Output of a DFT surrogate for materials that may not exist (not simulated directly):

W3HfCO12 (#10), substitutional Al impurity at the Hf site (AlHf), optimal growth conditions for forming the defect | ML-r2SCAN with HSE06 band edges (remark: further charges may be stable) | ΔH_f (E_F = E_VBM + E_g/2): 1.43 eV
PbLiRbO3 (#63), substitutional Ba impurity at the Rb site (BaRb) | an ML model of the study of a defect (r2SCAN, against HSE06's band edges, with one trapped carrier's self-interaction removed) (remark: further charges may be stable) | formation energy of the defect with the Fermi level at mid-gap, under growth conditions that favour it: -0.43 eV
Al2BeGeN4 (#121), Al self-interstitial (Al_i) | an ML model of the study of a defect (r2SCAN, against HSE06's band edges, with one trapped carrier's self-interaction removed) (remark: further charges may be stable) | formation energy of the defect with the Fermi level at mid-gap, under growth conditions that favour it: 6.49 eV
HgMg2Te2Se (#36), Hg vacancy (VHg), optimal growth conditions for forming the defect | ML-r2SCAN+rVV10 with HSE06 band edges (remark: further charges may be stable) | ΔH_f (E_F = E_VBM + E_g/2): 1.54 eV
La2CCl2 (#164), substitutional Re impurity at the C site (ReC), optimal growth conditions for forming the defect | ML-r2SCAN+rVV10 with HSE06 band edges (remark: further charges may be stable) | ΔH_f (E_F = E_VBM + E_g/2): 0.39 eV
AlGaInSb3 (#44), substitutional Si impurity at the Ga site (SiGa), optimal growth conditions for forming the defect | ML-r2SCAN+rVV10 with HSE06 band edges (remark: further charges may be stable) | ΔH_f (E_F = E_VBM + E_g/2): 0.80 eV
InLaO3 (#62), substitutional Zr impurity at the La site (ZrLa), optimal growth conditions for forming the defect | ML-r2SCAN with HSE06 band edges (remark: further charges may be stable) | ΔH_f (E_F = E_VBM + E_g/2): 0.75 eV
HfAg2Rb2S4 (#21), Hf vacancy (VHf), optimal growth conditions for forming the defect | ML-r2SCAN with HSE06 band edges (remark: further charges may be stable) | ΔH_f (E_F = E_VBM + E_g/2): 1.74 eV
Ta2Ag3K3S8 (#15), Ta vacancy (VTa), optimal growth conditions for forming the defect | ML-r2SCAN+rVV10 with HSE06 band edges (remark: further charges may be stable) | ΔH_f (E_F = E_VBM + E_g/2): 2.04 eV
SiP4Se8 (F-43m), O on P's site, in the growth that favours it most | ML-r2SCAN+rVV10 with HSE06 band edges (remark: further charges may be stable) | ΔH_f (E_F = E_VBM + E_g/2): 1.81 eV
HgCu2SiTe2S2 (#5), substitutional Mg impurity at the Cu site (MgCu), optimal growth conditions for forming the defect | ML-r2SCAN with HSE06 band edges (remark: further charges may be stable) | ΔH_f (E_F = E_VBM + E_g/2): 0.84 eV
Cu8Zr7HfRb8Te24 (#9), Te vacancy (VTe), optimal growth conditions for forming the defect | ML-r2SCAN with HSE06 band edges (remark: further charges may be stable) | ΔH_f (E_F = E_VBM + E_g/2): 2.61 eV